# Approximate values from a learned model for real and hypothetical materials

We ran ML-HSE06 hybrid DFT on a Mg-site vacancy in K7Mg3Os2Ta2O12F9 (P4/nmm, tetragonal) (remark: further charges may be stable) and found that its transition level above valence band (0/-1) is 0.28 eV. When Fe on Bi's site in BiPO4 (P21/m) is calculated with ML-r2SCAN with HSE06 band edges (remark: further charges may be stable), the transition level above valence band (0/-1) is 2.64 eV. When a Rb-site vacancy in RbNdMo2Se8 (Pbcn, orthorhombic) is calculated with ML-r2SCAN with HSE06 band edges (remark: further charges may be stable; 4f levels left out), the transition level above valence band (0/-1) is 0.18 eV. We ran ML-HSE06 hybrid DFT on Ag on the Cd site in cadmium telluride (CdTe) (F-43m, cubic) (remark: further charges may be stable) and found that its transition level above valence band (0/-1) is 0.17 eV.